# ML estimates for materials that may not exist

ML-HSE06 + SOC run on Zn0.4375Cd0.5625Se/InP on Zn0.375Cd0.625Se(001) (remark: this method failed a lab check) finished: conduction band offset (second layer relative to the first layer) = 0.06 eV
ML-HSE06 + SOC run on junction between ZnSe and AlAs, (110) orientation, at the in-plane lattice constant of Zn0.9375Mg0.0625S (remark: this method failed a lab check) finished: conduction band offset (second layer relative to the first layer) = -0.37 eV
ML-HSE06 + SOC run on junction between AlxGa1−xP (x = 0.5) and Al0.375Ga0.625As0.0625P0.9375, (110) orientation, at the in-plane lattice constant of In0.0625Al0.9375P (remark: this method failed a lab check) finished: conduction band offset (second layer relative to the first layer) = 0.07 eV
ML-HSE06 + SOC run on In0.375Al0.5Ga0.125Sb/InAs on GaSb(001) (remark: this method failed a lab check) finished: conduction band offset (second layer relative to the first layer) = -1.31 eV
ML-HSE06 + SOC run on junction between In0.125Ga0.875As0.9375P0.0625 and Al0.125Ga0.875As0.75Sb0.25, (001) orientation, at the in-plane lattice constant of GaAs (remark: this method failed a lab check) finished: conduction band offset (second layer relative to the first layer) = 0.25 eV
ML-HSE06 + SOC run on junction between AlxGa1−xSb (x = 0.375) and InxAl1−xSb (x = 0.25), (001) orientation, at the in-plane lattice constant of InP (remark: this method failed a lab check) finished: conduction band offset (second layer relative to the first layer) = -0.14 eV
ML-HSE06 + SOC run on junction between InxGa1−xAs (x = 0.5) and GaAs1−xPx (x = 0.1875), (001) orientation, at the in-plane lattice constant of GaAs (remark: this method failed a lab check) finished: conduction band offset (second layer relative to the first layer) = 0.45 eV
ML-HSE06 + SOC run on junction between GaP and Zn0.8125Cd0.1875S0.5625Se0.4375, (001) orientation, at the in-plane lattice constant of In0.125Al0.875P (remark: this method failed a lab check) finished: conduction band offset (second layer relative to the first layer) = -0.19 eV
ML-HSE06 + SOC run on In0.625Ga0.375As0.125P0.875/In0.3125Al0.6875As0.75Sb0.25 on InP(110) (remark: this method failed a lab check) finished: conduction band offset (second layer relative to the first layer) = 0.61 eV
ML-HSE06 + SOC run on junction between In0.375Ga0.625As0.875Sb0.125 and In0.125Al0.125Ga0.75As, (001) orientation, at the in-plane lattice constant of InP (remark: this method failed a lab check) finished: conduction band offset (second layer relative to the first layer) = 0.21 eV
ML-HSE06 + SOC run on junction between AlxGa1−xN (x = 0.125) and InxGa1−xN (x = 0.25), (0001) orientation, at the in-plane lattice constant of Al0.5625Ga0.4375N (remark: this method failed a lab check) finished: conduction band offset (second layer relative to the first layer) = -0.86 eV
ML-HSE06 + SOC run on junction between Al0.375Ga0.625As0.8125Sb0.1875 and AlxGa1−xAs (x = 0.0625), (001) orientation, at the in-plane lattice constant of InP (remark: this method failed a lab check) finished: conduction band offset (second layer relative to the first layer) = -0.33 eV
ML-HSE06 + SOC run on GaAs0.625Sb0.375/ZnS0.625Se0.375 on In0.5Al0.5As(001) (remark: this method failed a lab check) finished: conduction band offset (second layer relative to the first layer) = 0.15 eV
ML-HSE06 + SOC run on junction between Si1−xSnx (x = 0.03125) and ZnS0.3125Se0.625Te0.0625, (001) orientation, at the in-plane lattice constant of Ge (remark: this method failed a lab check) finished: conduction band offset (second layer relative to the first layer) = 0.56 eV
ML-HSE06 + SOC run on junction between GaAs1−xSbx (x = 0.9375) and InxGa1−xAs (x = 0.6875), (001) orientation, at the in-plane lattice constant of In0.25Al0.75As (remark: this method failed a lab check) finished: conduction band offset (second layer relative to the first layer) = -0.84 eV
ML-HSE06 + SOC run on junction between InxGa1−xP (x = 0.3125) and InxGa1−xAs (x = 0.25), (001) orientation, at the in-plane lattice constant of InP (remark: this method failed a lab check) finished: conduction band offset (second layer relative to the first layer) = -0.47 eV